Surrogate-model predictions

Pm-3m YbHg(110) on P6/mmm ThNi2(0001) was studied in estimated r²SCAN+rVV10, where its ideal work of separation (W_sep) equals 2.9 J/m2.

Within estimated r²SCAN+rVV10, an Ag(001) coating on Nb-terminated NbB2(0001) (aluminium diboride type) (remark: this method has passed no lab check, and failed one on pairs that react) is found to have a separation work of 3.2 J/m2.

Within estimated r²SCAN+rVV10, CsCl-type YbPd(111)/tetragonal HfSiS(001) is found to have an ideal work of separation (W_sep) of 1.6 J/m2.

trigonal Sc2C(0001)/B27-TiB(101) was studied in estimated r²SCAN+rVV10, where its ideal work of separation (W_sep) equals 3.4 J/m2.

Within estimated r²SCAN+rVV10, hexagonal BeO(11-20)/hexagonal MnTe(10-10) is found to have an ideal work of separation (W_sep) of 0.2 J/m2.

cubic Mo3Ge(110)/C15 NdPt2(110) was studied in estimated r²SCAN+rVV10, where its ideal work of separation (W_sep) equals 4.1 J/m2.

Within estimated r²SCAN+rVV10, cubic HfB12(110)/tetragonal CuAlS2(110) (remark: this method failed a lab check: work of separation) is found to have an ideal work of separation (W_sep) of 2.1 J/m2.

R-3m Bi3Se4(0001) on P3121 AlPO4(0001) was studied in estimated r²SCAN+rVV10 (remark: this method failed a lab check: work of separation), where its ideal work of separation (W_sep) equals 0.4 J/m2.

Within estimated r²SCAN+rVV10, antifluorite Mg2Si(110)/ferroelectric orthorhombic HfO2(110) is found to have an ideal work of separation (W_sep) of 1.4 J/m2.

Within estimated r²SCAN+rVV10, tetragonal TiGa3(101)/hexagonal AlN(11-20) (remark: this method failed a lab check: work of separation) is found to have an ideal work of separation (W_sep) of 1.8 J/m2.

P63/mmc VP(10-10) on R-3c Ga2O3(10-11) was studied in estimated r²SCAN+rVV10 (remark: this method failed a lab check: work of separation), where its ideal work of separation (W_sep) equals 1.5 J/m2.

hexagonal Zn(0001)/trigonal SiTe2(01-11) was studied in estimated r²SCAN+rVV10, where its ideal work of separation (W_sep) equals 0.5 J/m2.

Within estimated r²SCAN+rVV10, cubic CsPbBr3(100)/cubic CsAu(110) is found to have an ideal work of separation (W_sep) of 0.6 J/m2.

Within estimated r²SCAN+rVV10, η′-Cu6Sn5(110)/tetragonal TiAl(001) is found to have an ideal work of separation (W_sep) of 3.9 J/m2.

rutile RuO2(100)/orthorhombic BaSiN2(010) was studied in estimated r²SCAN+rVV10 (remark: this method failed a lab check: work of separation), where its ideal work of separation (W_sep) equals 1.1 J/m2.

Within estimated r²SCAN+rVV10, tetragonal Zr9S2(101)/bcc Li(110) is found to have an ideal work of separation (W_sep) of 1.8 J/m2.

Within estimated r²SCAN+rVV10, Cmcm YGe(111) on P63/mmc Mg(0001) is found to have an ideal work of separation (W_sep) of 1.3 J/m2.

Within estimated r²SCAN+rVV10, Pmmn CuTe(001) on Cmcm Hf3AlN(001) is found to have an ideal work of separation (W_sep) of 1.7 J/m2.

tetragonal FePt(100)/orthorhombic SiSe2(100) was studied in estimated r²SCAN+rVV10 (remark: this method failed a lab check: work of separation), where its ideal work of separation (W_sep) equals 1.6 J/m2.

Within estimated r²SCAN+rVV10, orthorhombic Ag3PS4(100)/orthorhombic SnS(100) is found to have an ideal work of separation (W_sep) of 0.4 J/m2.

Within estimated r²SCAN+rVV10, cubic SrTl(110)/cubic Rb3AuO(110) (remark: this method failed a lab check: work of separation) is found to have an ideal work of separation (W_sep) of 0.8 J/m2.

orthorhombic YSi(010)/trigonal SiO2(10-10) was studied in estimated r²SCAN+rVV10 (remark: this method failed a lab check: work of separation), where its ideal work of separation (W_sep) equals 2.8 J/m2.

Within estimated r²SCAN+rVV10, orthorhombic Ca2Ge(001)/wurtzite-derived Mg2PN3(100) is found to have an ideal work of separation (W_sep) of 1 J/m2.

Within estimated r²SCAN+rVV10, tetragonal MnF2(100)/cubic PbTe(100) is found to have an ideal work of separation (W_sep) of 0.3 J/m2.